Machine-learning estimates, not calculations

Q: What does surrogate r2SCAN+rVV10 give for TiN(001) bonded to orthorhombic perovskite-structured NaTaO₃(001) (remark: this method failed a lab check: a work of adhesion's change between two substrates)?
A: The interfacial cleavage energy is 1.25 J/m2.

Task: estimate the surrogate r2SCAN+rVV10 result for Ir(111) bonded to fluorite-structured ThO₂(110) (remark: this method failed a lab check: a work of adhesion's change between two substrates).
Answer: interfacial cleavage energy 1.35 J/m2

Q: What does surrogate r2SCAN+rVV10 give for I4/mmm NbPd3(001) on C2/m NbAs2(10-1)?
A: The work of separation (WoS) is 2.91 J/m2.

Q: What does surrogate r2SCAN+rVV10 give for P42/n Zr3Ge(100) on Fm-3m ScAs(100)?
A: The work of separation (WoS) is 2.18 J/m2.

Q: What does surrogate r2SCAN+rVV10 give for FePd(001) [P4/mmm]/PbF₂(111) [Fm-3m] (remark: this method failed a lab check: work of separation)?
A: The work of separation (WoS) is 1.43 J/m2.

Task: estimate the surrogate r2SCAN+rVV10 result for CaSnO₃(10-14) [R-3]/AlGaAs₂(112) [P-4m2] [zincblende (110)].
Answer: work of separation (WoS) 1.57 J/m2

Q: What does surrogate r2SCAN+rVV10 give for Cu₂ZnSnS₄(100) [I-4]/FeS₂(100) [Pa-3]?
A: The work of separation (WoS) is 0.94 J/m2.

Q: What does surrogate r2SCAN+rVV10 give for Al(111) on InTaO4(010) (wolframite structure) (remark: this method failed a lab check: a work of adhesion's change between two substrates)?
A: The interfacial cleavage energy is 1.74 J/m2.

Q: What does surrogate r2SCAN+rVV10 give for AlInAs₂(100) [P-4m2] [zincblende (110)]/SiO₂(100) [I-42d]?
A: The work of separation (WoS) is 1.61 J/m2.

Task: estimate the surrogate r2SCAN+rVV10 result for MgTiO₃(01-12) [R-3]/Ca₂SiO₄(010) [Pnma].
Answer: work of separation (WoS) 1.35 J/m2

Task: estimate the surrogate r2SCAN+rVV10 result for ThN(100) [Fm-3m]/YCu₅(0001) [P6/mmm].
Answer: work of separation (WoS) 2.26 J/m2

Q: What does surrogate r2SCAN+rVV10 give for Be(0001) [P6₃/mmc]/MnO₂(101) [P4₂/mnm] (remark: this method failed a lab check: work of separation)?
A: The work of separation (WoS) is 2.91 J/m2.

Task: estimate the surrogate r2SCAN+rVV10 result for ZnO(10-10) [P6₃mc]/HfZrO₄(10-2) [P2₁] [ferroelectric hafnia (210)].
Answer: work of separation (WoS) 1.65 J/m2

Q: What does surrogate r2SCAN+rVV10 give for ThO₂(111) [Fm-3m]/Pd₃P₂S₈(0001) [P-3m1]?
A: The work of separation (WoS) is 0.21 J/m2.

Task: estimate the surrogate r2SCAN+rVV10 result for SrCaSn(100) [Pnma]/LiTa₃O₈(110) [C2/c].
Answer: work of separation (WoS) 1.2 J/m2

Task: estimate the surrogate r2SCAN+rVV10 result for P-62m Pd2Si(10-10) on I4/mmm Y2BiO2(101).
Answer: work of separation (WoS) 1.45 J/m2

Task: estimate the surrogate r2SCAN+rVV10 result for Bi(0001) bonded to TiAl-terminated antiperovskite-structured Ti₃AlC(001) (remark: this method has passed no lab check, and failed one on pairs that react).
Answer: interfacial cleavage energy 1.19 J/m2

Task: estimate the surrogate r2SCAN+rVV10 result for Pd₄Se(001) [P-42₁c]/YAg(100) [Pm-3m].
Answer: work of separation (WoS) 4.89 J/m2

Q: What does surrogate r2SCAN+rVV10 give for TeO₂(101) [P4₁2₁2]/MgSb₂O₆(001) [P4₂/mnm]?
A: The work of separation (WoS) is 1.23 J/m2.

Q: What does surrogate r2SCAN+rVV10 give for Pm-3m VIr3(110) on I4/mmm Sr3Ti2O7(001) (remark: this method failed a lab check: work of separation)?
A: The work of separation (WoS) is 1.43 J/m2.

Task: estimate the surrogate r2SCAN+rVV10 result for MgTe(10-10) [P6₃mc]/AlTaO₄(001) [Pbcn].
Answer: work of separation (WoS) 0.57 J/m2

Task: estimate the surrogate r2SCAN+rVV10 result for ThTe(110) [Pm-3m]/WN(10-12) [P-6m2].
Answer: work of separation (WoS) 2.9 J/m2

Task: estimate the surrogate r2SCAN+rVV10 result for Pd₂B(110) [Pnnm]/TbAsO₄(100) [I4₁/amd] (remark: this method failed a lab check: work of separation).
Answer: work of separation (WoS) 0.83 J/m2

Task: estimate the surrogate r2SCAN+rVV10 result for VN(100) [Fm-3m]/NbSe₂(0001) [P6₃/mmc].
Answer: work of separation (WoS) 1.35 J/m2